Surrogate-model predictions

At the estimated r²SCAN+rVV10 level, a NbSb$_{2}$(001)/SiSe$_{2}$(110) junction (remark: this method failed a lab check: work of separation) shows a work of separation (WoS) of 0.9 J/m².
At the estimated r²SCAN+rVV10 level, a TiTc(100)/MgTe$_{2}$(100) junction (remark: this method failed a lab check: work of separation) shows a work of separation (WoS) of 2.6 J/m².